Surrogate-model predictions

## monoclinic HfO2, Zr atom occupying a Hf site beside As substituting for Hf
surrogate HSE06 results
remark: shallow levels aren't counted
ε(-1/-3) − E_V: 4.83 eV